Surrogate-model predictions for possibly hypothetical materials (not calculations):

ML-r2SCAN+rVV10 with HSE06 band edges predicts that Fm-3m BaS(100) on Cmce Bi2TeO6(010) has a valence offset (film less substrate) of 1.0 eV.

ML-r2SCAN+rVV10 gives YPd3(111) deposited on Bi2In4S9(001) (remark: this method failed a lab check) a work of separation of 1.7 J/m².

ML-r2SCAN predicts that non-crystalline Se0.74W0.19Te0.07 (remark: a learned potential made the glass) has a static dielectric constant of 12.

ML-r2SCAN+rVV10 with HSE06 band edges gives a Ge_{Sb} center in B3 AlSb (in the growth that favours it most) (remark: further charges may be stable) a formation energy with Fermi level in mid gap of 0.1 eV.

ML-r2SCAN+rVV10 predicts that Na2Ca2PaAgS8 (space group #22) (remark: without LO-TO splitting) has a highest zone-center phonon of 409 cm⁻¹.

ML-r2SCAN predicts that GdNiSb (space group #216) has a bulk modulus of 95 GPa.

ML-HSE06 + SOC gives GaAs/Zn0.6875Mg0.3125Se on GaAs(001) (remark: this method failed a lab check) an electron barrier from the first layer into the second of 0.1 eV.

ML-r2SCAN+rVV10 with HSE06 band edges predicts that ZnO(0001)A covered by Cr3C(010) (remark: this method failed a lab check) has an electron barrier of 0.1 eV.

ML-HSE06 gives a Va_{P} center in CdGeP2 (space group #122) (remark: further charges may be stable) a transition level above valence band (0/-1) of 0.7 eV.

ML-HSE06 gives Al4GeS4 (space group Pa-3) an electronic permittivity of 5.8.

ML-r2SCAN gives non-crystalline Si0.78Mg0.09Ta0.07Ti0.06Ox (remark: a learned potential made the glass) an estimated gap with tail states of 3.4 eV.

ML-r2SCAN predicts that the (110) surface of La2Hf2O7 (space group #36) has an ionization energy of 5.7 eV.